Surrogate-model predictions for known or invented materials (not simulated directly).

[ML-r2SCAN+U, with HSE06's ε∞] bismuth iron oxide Bi2Fe2O5 [Pnma]: static dielectric constant = 25.9
[ML-r2SCAN meta-GGA] TaRuRhPd [Pmmm]: bulk modulus K = 274 GPa
[ML-r2SCAN+rVV10] ZrTe2(0001) (P-3m1) grown on Ag2BaGeS4(001) (I-42m) (remark: this method failed a lab check): ideal work of separation (W_sep) = 0.30 J/m2
[ML-r2SCAN meta-GGA] CoAl on InAs(110): interfacial energy γ = 1.43 J/m2
[ML-r2SCAN meta-GGA] scandium palladium telluride Sc5Pd2Te2 [Cmce]: bulk modulus K = 76 GPa
[ML-r2SCAN+rVV10] Cu3Al(100) (Pmmn) grown on RbLaS2(10-14) (R-3m) (remark: this method failed a lab check): ideal work of separation (W_sep) = 0.82 J/m2
[ML-r2SCAN meta-GGA] Sr2Pt2Ag intermetallic [Immm]: unscreened plasma frequency = 4.19 eV
[ML-r2SCAN with HSE06 band edges] TaS2 on CdZnTe2(110) (remark: this method failed a lab check): electron injection barrier = 0.92 eV